Within ML-PBE0, Pb2Ac2O7 (Imma) is found to have an electronic part of the relative permittivity (ε_el) of 4.63.